ML-HSE06 + SOC gives Si0.5Ge0.5/Si0.09375Ge0.78125Sn0.125 on Si(001) (remark: this method failed a lab check) a valence band offset of Si0.5Ge0.5 with respect to Si0.09375Ge0.78125Sn0.125 of -0.70 eV.
ML-HSE06 + SOC gives In0.9375Ga0.0625As0.75Sb0.25/Al0.625Ga0.375As0.4375Sb0.5625, coherently strained to (001)-oriented In0.625Al0.375As (remark: this method failed a lab check) a valence band offset of In0.9375Ga0.0625As0.75Sb0.25 with respect to Al0.625Ga0.375As0.4375Sb0.5625 of 0.27 eV.
ML-HSE06 + SOC predicts that Si0.28125Ge0.71875/Si0.3125Ge0.6875 on Si(001) (remark: this method failed a lab check) has a valence band offset of Si0.28125Ge0.71875 with respect to Si0.3125Ge0.6875 of 0.03 eV.
ML-HSE06 + SOC gives MgS/CdS on In0.625Al0.375As(001) (remark: this method failed a lab check) a valence band offset of MgS with respect to CdS of -0.72 eV.